{"compound": "CaMg(100) (Pm-3m)/Co2FeAl(100) (Fm-3m) interface, coincidence cell 2", "method": "ML-r2SCAN+rVV10", "contact potential [eV]": -0.86}
{"compound": "neodymium monoselenide (100) (Fm-3m)/iron rhodium (110) (Pm-3m) interface", "method": "ML-r2SCAN+rVV10", "contact potential [eV]": -2.34}
{"compound": "aluminum(100) (Fm-3m)/BaAg2(011) (Imma) interface", "method": "ML-r2SCAN+rVV10", "contact potential [eV]": 2.04}
{"compound": "Pm-3m ScPd3(100) on Pm-3m Po(100)", "method": "ML-r2SCAN+rVV10", "contact potential [eV]": 0.03}
{"compound": "niobium carbide (100) (Fm-3m)/aluminum(100) (Fm-3m) interface, coincidence cell 4", "method": "ML-r2SCAN+rVV10", "contact potential [eV]": -0.63}
{"compound": "tin(110) (I4_1/amd)/LaPd3(110) (Pm-3m) interface", "method": "ML-r2SCAN+rVV10", "contact potential [eV]": 0.38}
{"compound": "cobalt(0001) (P6_3/mmc)/tin(110) (I4_1/amd) interface, coincidence cell 2", "method": "ML-r2SCAN+rVV10", "contact potential [eV]": 0.53}
{"compound": "PtSb(10-10) (P6_3/mmc)/pentatitanium trisilicide (10-10) (P6_3/mcm) interface", "method": "ML-r2SCAN+rVV10", "contact potential [eV]": 1.08}
{"compound": "thallium(10-10) (P6_3/mmc)/niobium nitride (100) (Fm-3m) interface", "method": "ML-r2SCAN+rVV10", "contact potential [eV]": 0.50}
{"compound": "platinum(111) (Fm-3m)/calcium(111) (Fm-3m) interface, coincidence cell 2", "method": "ML-r2SCAN+rVV10", "contact potential [eV]": 2.72}
{"compound": "Im-3m Na(110) on Fm-3m Rh(100)", "method": "ML-r2SCAN+rVV10", "contact potential [eV]": -2.25}
{"compound": "LuRh2(100) (Fd-3m)/PtCoO2(0001) (R-3m) interface", "method": "ML-r2SCAN+rVV10", "contact potential [eV]": -1.31}
{"compound": "tantalum diantimonide (001) (C2/m)/Pd16S7(110) (I-43m) interface", "method": "ML-r2SCAN+rVV10", "contact potential [eV]": -1.18}
{"compound": "LaMg3(110) (Fm-3m)/CoPt(001) (P4/mmm) interface", "method": "ML-r2SCAN+rVV10", "contact potential [eV]": -1.52}
{"compound": "TaRu(101) (P4/mmm)/ScPt(110) (Pm-3m) interface, coincidence cell 2", "method": "ML-r2SCAN+rVV10", "contact potential [eV]": 1.01}
{"compound": "P-6m2 MoC(10-11) on Cmc21 MoP2(111)", "method": "ML-r2SCAN+rVV10", "contact potential [eV]": -0.85}
{"compound": "PtTe(0001) (R-3m)/gold(111) (Fm-3m) interface", "method": "ML-r2SCAN+rVV10", "contact potential [eV]": -0.48}
{"compound": "Cmcm Pd3Te2(010) on P4/mmm MnPt(001)", "method": "ML-r2SCAN+rVV10", "contact potential [eV]": 0.23}
{"compound": "aluminum(111) (Fm-3m)/titanium nitride (100) (Fm-3m) interface", "method": "ML-r2SCAN+rVV10", "contact potential [eV]": 1.35}
{"compound": "copper diselenide (010) (Pnnm)/beryllium(0001) (P6_3/mmc) interface", "method": "ML-r2SCAN+rVV10", "contact potential [eV]": -0.17}
{"compound": "P4/mbm V3B2(100) on Im-3m W(110)", "method": "ML-r2SCAN+rVV10", "contact potential [eV]": -1.08}
{"compound": "nickel ditelluride (0001) (P-3m1)/niobium(100) (Im-3m) interface", "method": "ML-r2SCAN+rVV10", "contact potential [eV]": 1.04}
{"compound": "cobalt(0001) (P6_3/mmc)/Ti2GaC(0001) (P6_3/mmc) interface", "method": "ML-r2SCAN+rVV10", "contact potential [eV]": 0.29}
{"compound": "P21/m Nb2Se3(10-1) on I4/mmm La2BiO2(103)", "method": "ML-r2SCAN+rVV10", "contact potential [eV]": 1.33}